Estimated by a model fitted to DFT

{"formula": "m-hafnium oxide", "case": "Sc_Hf-N_i", "xc": "surrogate hybrid DFT (HSE06)", "remark": "shallow levels aren't counted", "(0/+1) CTL above the VBM [eV]": 2.31}